Task: estimate the ML-r2SCAN+rVV10 result for the α-cristobalite-type silica(101)–scandium(0001) interface (remark: this method failed a lab check).
Answer: interface separation energy 0.7 J/m^2